All results below come from a machine-learned surrogate that estimates what the named method would give; none is a calculation or measurement. Some random noise has been added.

In the ML-predicted r2SCAN description of an interstitial Au atom where Lu meets Si(001) (remark: an idealized interface), the segregation energy (dopant energy at the best interface site minus that inside the semiconductor) is -3.4 eV.
The ML-predicted HSE06 result for the pair binding energy (energy of the isolated neutral defects minus that of the neutral pair) of a pair of adjacent defects in monolayer MoSe2 comprising an added Au atom on top of the layer and a single Ta atom replacing Mo is 1.4 eV.
Q: What is the ML-predicted HSE06 association energy (energy released on pairing, with all species neutral) for ZnS containing a vacancy left by a missing Zn atom and substitutional Ti on the Zn site as nearest neighbours? A: 4.6 eV.
Our ML-predicted HSE06 estimate of the defect binding energy (pair and separate parts all uncharged, positive means bound) for Cl on the S sublattice immediately neighbouring the Na interstitial in bulk 2H-WS2 is 0.6 eV.
Modelling the nearest-neighbour pair of a substitutional P atom and an interstitial Hf atom in germanium with ML-predicted HSE06, one finds that the neutral-state binding energy is 0.69 eV.
[ML-predicted HSE06] The pair stabilization energy (energy saved by combining two neutral defects into a neutral complex) for P on the O sublattice and S at an interstitial site on neighbouring sites in SnO2 (P42/mnm) is 3.54 eV.
What does ML-predicted HSE06 give for the overall binding energy of the vacancy-dopant cluster Sb2In2V in germanium (remark: all defects neutral)? about 5.0 eV.
Checked the ML-predicted HSE06 neutral-pair binding energy for the Ta_i defect with an interstitial Mn atom as its nearest neighbour in BN (F-43m) and got 3.0 eV.
We report the ML-predicted HSE06 pair binding energy (energy of the isolated neutral defects minus that of the neutral pair) for WS2 (P63/mmc) with Ni on the W sublattice sitting right next to one Se atom in place of a host S atom as 0.5 eV.
The ML-predicted HSE06 value of the pair binding energy (neutral charge states, negative if unbound) for the first-neighbour pair formed by the Au-on-Si substitution and O at a site normally held by Ge in SiGe (F-43m) is about 1.69 eV.
For the defect-defect binding energy for zinc-blende GaSb with the Cr-on-Ga substitution sitting right next to one Fe atom in place of a host Ga atom (remark: all defects neutral), the ML-predicted HSE06 value is 0.4 eV.
The ML-predicted r2SCAN result for the segregation energy (minimum dopant energy over interface sites minus its energy within the semiconductor) of an extra Pd atom between lattice sites at the interface between YPb2 and SiGe(110) (remark: an idealized interface) is -2.02 eV.
Note that the ML-predicted r2SCAN best-site segregation energy for Al at an interstitial site at an interface site in the Sc3Si5 (AlB2 type with ordered vacancies)/SiGe(110) stack (remark: an idealized interface) is -2.2 eV.
With the ML-predicted HSE06 functional, the binding energy (separated minus paired, all defects neutral) for the N interstitial and Ag occupying one Ge site side by side in SiGe, ordered as zinc blende (the real alloy is random) works out to 1.33 eV.
[ML-predicted r2SCAN] The relaxed film-substrate work of separation for the TiAl(101)/TaN-ended ε-Fe2N-type Ta2N(11-21) interface after the addition of O at an areal density of 5.9 nm^-2 (remark: not checked against measurements) is about 2.0 J/m².
Note that the ML-predicted HSE06 pair binding energy (neutral charge states, negative if unbound) for Cu at an interstitial site and a single Ni atom replacing Ge in adjacent positions in the SiGe, ordered as zinc blende (the real alloy is random) lattice is 1.70 eV.
The ML-predicted HSE06 number for the binding energy (neutral pair relative to its separate neutral parts, positive if bound) of a defect pair in SiC (F-43m) with a single F atom replacing C next to the Ni interstitial is 3.23 eV.
Result for a complex of the Bi-on-Mo substitution and C on the Mo sublattice at nearest-neighbour separation in monolayer MoTe2 (remark: all defects neutral), ML-predicted HSE06 level, pairwise binding energy: 1.8 eV.
